Machine-learning estimates, not calculations

rhombohedral RbNdS2(10-14)/α-Nd2S3(101) interface | ML-predicted r2SCAN+rVV10 | interfacial work of separation 0.82 J/m²
orthorhombic VB(010)/cubic AgBr(100) interface | ML-predicted r2SCAN+rVV10 (remark: this method failed a lab check: work of separation) | interfacial work of separation 1.64 J/m²
cubic YB12(100)/hexagonal ZnO(10-10) interface | ML-predicted r2SCAN+rVV10 (remark: this method failed a lab check: work of separation) | interfacial work of separation 2.32 J/m²
rhombohedral PdCoO2(0001)/cubic SrMg(100) interface | ML-predicted r2SCAN+rVV10 | interfacial work of separation 4.35 J/m²
cubic PrB6(111)/trigonal SrMg2As2(0001) interface | ML-predicted r2SCAN+rVV10 (remark: this method failed a lab check: work of separation) | interfacial work of separation 0.78 J/m²
Fe(110)/SrMoO4(001) interface | ML-predicted r2SCAN+rVV10 (remark: this method failed a lab check: a work of adhesion's change between two substrates) | interfacial work of separation 1.18 J/m²
Pb(111)/PtSi(210) interface | ML-predicted r2SCAN+rVV10 (remark: this method has passed no lab check, and failed one on pairs that react) | interfacial work of separation 1.35 J/m²
L21 Co2FeAl(110)/hexagonal Hf(0001) interface | ML-predicted r2SCAN+rVV10 | interfacial work of separation 4.42 J/m²
rhombohedral B13C2(0001)/cubic TaIr3(111) interface | ML-predicted r2SCAN+rVV10 | interfacial work of separation 5 J/m²
hexagonal Ni3N(11-21)/hexagonal Hf(10-11) interface | ML-predicted r2SCAN+rVV10 | interfacial work of separation 5.94 J/m²
cubic LaB6(111)/cubic ScB12(111) interface | ML-predicted r2SCAN+rVV10 | interfacial work of separation 3.61 J/m²
cubic LaMg2(111)/cubic YB12(111) interface | ML-predicted r2SCAN+rVV10 | interfacial work of separation 4.52 J/m²
C40 TaGe2(10-11)/hexagonal LaGa2(0001) interface | ML-predicted r2SCAN+rVV10 | interfacial work of separation 2.79 J/m²
P63/mmc PtSb(10-10) on I-42m Cu2CdSiTe4(001) | ML-predicted r2SCAN+rVV10 (remark: this method failed a lab check: work of separation) | interfacial work of separation 0.61 J/m²
tetragonal NbPd3(001)/tetragonal Cu2ZnGeSe4(101) interface | ML-predicted r2SCAN+rVV10 (remark: this method failed a lab check: work of separation) | interfacial work of separation 2.68 J/m²
MAX-phase Ti2GaN(0001)/fcc Rh(100) interface | ML-predicted r2SCAN+rVV10 | interfacial work of separation 6.48 J/m²
P-6m2 NbN(10-10) on P-3m1 Ta2C(01-11) | ML-predicted r2SCAN+rVV10 | interfacial work of separation 3.7 J/m²
hexagonal Pd2Si(0001)/1T-PtTe2(0001) interface | ML-predicted r2SCAN+rVV10 | interfacial work of separation 1.3 J/m²
bcc Mo(110)/tetragonal Ca4As2O(101) interface | ML-predicted r2SCAN+rVV10 (remark: this method failed a lab check: work of separation) | interfacial work of separation 1.94 J/m²
cubic SrMg(111)/orthorhombic Ca2SnO4(010) interface | ML-predicted r2SCAN+rVV10 (remark: this method failed a lab check: work of separation) | interfacial work of separation 2.57 J/m²
P63/mmc Ti(0001) on P-3m1 Nd2O2S(0001) | ML-predicted r2SCAN+rVV10 (remark: this method failed a lab check: work of separation) | interfacial work of separation 2.18 J/m²
tetragonal FeNi(001)/cubic NaCl(110) interface | ML-predicted r2SCAN+rVV10 (remark: this method failed a lab check: work of separation) | interfacial work of separation 0.51 J/m²
P63/mmc Pt2B(10-10) on Fm-3m BaF2(110) | ML-predicted r2SCAN+rVV10 (remark: this method failed a lab check: work of separation) | interfacial work of separation 0.4 J/m²
P4/mmm NbRu(101) on P42/mnm IrO2(100) | ML-predicted r2SCAN+rVV10 | interfacial work of separation 4.89 J/m²